Machine-learning estimates, not calculations

[ML-r²SCAN+rVV10] P6/mmm TiB2(0001) on P42/mnm CoF2(100) (remark: this method failed a lab check: work of separation): work of separation = 3.46 J/m²
[ML-r²SCAN+rVV10] cubic VH2(111) on hexagonal Zr5Si3(0001): work of separation = 2.72 J/m²
[ML-r²SCAN+rVV10] bcc Li(100) on tetragonal ZnP2(001) (remark: this method failed a lab check: work of separation): work of separation = 1.64 J/m²
[ML-r²SCAN+rVV10] Ni(111) bonded to B-terminated W2B(001) (remark: this method has passed no lab check, and failed one on pairs that react): work of separation = 4.66 J/m²
[ML-r²SCAN+rVV10] orthorhombic Ag3Sn(001) on fcc Ni(100): work of separation = 3.05 J/m²
[ML-r²SCAN+rVV10] C15 YPt2(111) on cubic Ge(100) (remark: this method failed a lab check: work of separation): work of separation = 2.68 J/m²
[ML-r²SCAN+rVV10] hexagonal MgTe(10-10) on X1-La2SiO5(100): work of separation = 1.09 J/m²
[ML-r²SCAN+rVV10] rhombohedral NaLuS2(0001) on cubic AgCl(100): work of separation = 0.74 J/m²
[ML-r²SCAN+rVV10] cubic SrTl(110) on B2 YAg(110): work of separation = 1.53 J/m²
[ML-r²SCAN+rVV10] P21212 Pd7Se4(010) on Im-3m Fe(100): work of separation = 2.75 J/m²
[ML-r²SCAN+rVV10] orthorhombic SrRuO3(100) on tetragonal LaOF(100) (remark: this method failed a lab check: work of separation): work of separation = 1.87 J/m²
[ML-r²SCAN+rVV10] Zr(0001) on Si-ended La2SiO5(010) (X1 oxyorthosilicate structure) (remark: this method failed a lab check: a work of adhesion's change between two substrates): work of separation = 1.61 J/m²